ML-r²SCAN+rVV10 with HSE06 band edges predicts that W₂C(101) on top of Dy₂O₃(110) (remark: this method failed a lab check; 4f levels left out) has a Φ_Bn of 1.46 eV. ML-r2SCAN predicts that V₂Sb₃ (#167) has a shear modulus G of 43.7 GPa.